glassy HfO2-GeO2 (molar ratio 62:38) / ML-r²SCAN+rVV10 (remark: a learned potential made the glass) / density: 7.39 g/cm³
NiCsO3 [P3121] / ML-r²SCAN+U / estimated band gap: 1.34 eV
Mg3NF3 (100) [Pm-3m] with a NdGa2 (0001) [P6/mmm] overlayer / ML-r²SCAN+rVV10 with HSE06 band edges (remark: this method failed a lab check; 4f levels left out) / electron barrier: 1.75 eV
rubidium cadmium chloride (RbCdCl3) [Pc] / ML-HSE06 / electronic permittivity: 2.90
NaCl-type yttrium monocarbide, carbon vacancy diffusion, path: the easiest / ML-r²SCAN on a learned potential's paths / migration barrier: 1.59 eV
BaBe3Si3Sn2O12 [P21/c] / ML-r²SCAN+rVV10 / mean electron mass: 1.29 electron masses
TiPtAu2 [P21/m] / ML-r2SCAN / plasma frequency: 3.33 eV
GeWO4 [P-3m1] / ML-HSE06, on the structure from r²SCAN+U / electronic permittivity: 3.89
ZnGa2Se4 (100) [I-4]/InP (110) [F-43m] interface / ML-r²SCAN+rVV10 (remark: this method failed a lab check) / work of separation: 0.58 J/m²
film of Ti3Pd on a-ZrO2 / ML-r2SCAN (remark: a learned potential made the glass; this method failed a lab check) / effective work function: 3.77 eV
glassy SiO2–Al2O3–TiO2–La2O3 (77.1 mol% SiO2, 8.4 mol% Al2O3, 11.2 mol% TiO2, 3.4 mol% La2O3) / ML-r2SCAN (remark: a learned potential made the glass) / estimated gap with tail states: 3.34 eV
CaLa2RuO6 [P21/c], lanthanum-on-calcium antisite / ML-r²SCAN with HSE06 band edges (remark: further charges may be stable) / transition level above valence band (+1/0): 1.89 eV
VN on Ge(110) / ML-r²SCAN with HSE06 band edges (remark: this method failed a lab check) / electron barrier: 0.72 eV
CuAl(SF4)2 [C2/m] / ML-r2SCAN / hole mass: 7.7 m_e
glassy Ge42S40Te18 / ML-r²SCAN with HSE06's shift (remark: a learned potential made the glass; this method failed a lab check) / estimated Tauc gap: 0.95 eV
Ca0.5Pb0.5SnO3/Y0.5Bi0.5GaO3 on Ba0.5Ca0.5HfO3(001) / an ML model of a dielectric-dependent hybrid+SOC (remark: this method failed a lab check) / hole barrier from the first layer into the second: -0.23 eV
Cr16S7 (111) surface [I-43m] / ML-RPBE / surface energy: 0.91 J/m²
WMoS4 [Cmm2], Ni on W's site, in the growth that favours it most / ML-r²SCAN+rVV10 with HSE06 band edges (remark: further charges may be stable) / formation energy with Fermi level in mid gap: 2.65 eV
La2Si3Bi3 (120) surface [Pmmm] / ML-r²SCAN+rVV10 / work function: 3.67 eV
P-6m2 MoC(10-11) on P21/c Ba3P14(010) / ML-r²SCAN+rVV10 with HSE06 band edges (remark: this method failed a lab check) / electron barrier: 1.15 eV
non-crystalline Co74Zr11Fe10Cr5 / ML-r2SCAN (remark: a learned potential made the glass) / density: 8.32 g/cm³
Rb2PaI4Cl2 (310) surface [C2/m] / ML-r2SCAN / ionization potential: 4.42 eV
glassy Al2O3–HfO2–SiO2–Y2O3 (35.5 mol% Al2O3, 44 mol% HfO2, 14.2 mol% SiO2, 6.4 mol% Y2O3) / ML-r²SCAN with HSE06's shift (remark: a learned potential made the glass; this method failed a lab check) / estimated Tauc gap: 5.90 eV
Cr4MnGa [C2/m] / ML-r2SCAN / plasma frequency: 2.49 eV
amorphous Al53V36Bi11 oxide / ML-r²SCAN+rVV10 (remark: a learned potential made the glass) / Young's modulus: 101 GPa
glassy HfO2–Lu2O3 (80.2 mol% HfO2, 19.8 mol% Lu2O3) / ML-r2SCAN (remark: a learned potential made the glass) / static dielectric constant: 17.7
fcc ruthenium metal, dilute-limit Hf incorporation / ML-r2SCAN / heat of solution from its element: -0.99 eV
Na2Mg3Ag4F12 [P-1], 300 K / ML-r2SCAN / isotopically pure lattice thermal conductivity: 1.16 W/(m K)
Ir (111) deposited on C (110) (diamond type) / ML-r²SCAN+rVV10 with HSE06 band edges / electron barrier: 4.13 eV
K0.5Na0.5NbO3/KTa0.75Sb0.25O3 interface (substrate: Sr0.5Pb0.5SnO3(001)) / an ML model of a dielectric-dependent hybrid+SOC (remark: this method failed a lab check) / electron barrier from the first layer into the second: 0.68 eV
GaAs0.375Sb0.625/In0.25Al0.75As interface (substrate: GaAs0.375P0.625(001)) / ML-HSE06+SOC (remark: this method failed a lab check) / hole barrier from the first layer into the second: 1.18 eV
ErZnSc (101) surface [Pnma] / ML-r2SCAN / adsorption energy of C by r2SCAN: 0.86 eV